Machine-learning estimates, not calculations

[estimated r2SCAN+rVV10] Ir₃Ge₇(110)/NiAl(110) interface: work of separation (WoS) = 2.75 J m-2
[estimated r2SCAN+rVV10] α-W(100)/NbP(101) interface: work of separation (WoS) = 5.13 J m-2
[estimated r2SCAN+rVV10] LaS(100)/VH₂(110) interface: work of separation (WoS) = 1.43 J m-2
[estimated r2SCAN+rVV10] In(101)/PbI₂(0001) [4H polytype] interface (remark: this method failed a lab check: work of separation): work of separation (WoS) = 0.25 J m-2
[estimated r2SCAN+rVV10] YRh₂(111)/Pt₂Si(101) interface: work of separation (WoS) = 3.36 J m-2
[estimated r2SCAN+rVV10] W₂B(101)/TaSb₂(001) interface: work of separation (WoS) = 4.11 J m-2
[estimated r2SCAN+rVV10] DyH₂(111)/Ba₃As₂O₈(0001) interface (remark: this method failed a lab check: work of separation): work of separation (WoS) = 0.41 J m-2
[estimated r2SCAN+rVV10] TiTc(111)/BaAgP(0001) interface (remark: this method failed a lab check: work of separation): work of separation (WoS) = 1.84 J m-2
[estimated r2SCAN+rVV10] NaBr(100)/ZnAl₂Te₄(100) interface: work of separation (WoS) = 0.15 J m-2
[estimated r2SCAN+rVV10] Rh(100)/Ca₄Bi₂O(001) interface (remark: this method failed a lab check: work of separation): work of separation (WoS) = 1.98 J m-2
[estimated r2SCAN+rVV10] NbP(101)/MoSi₂(110) interface: work of separation (WoS) = 3.13 J m-2
[estimated r2SCAN+rVV10] P-3m1 Ni2In3(10-10) on P63/mmc Co(10-10): work of separation (WoS) = 2.86 J m-2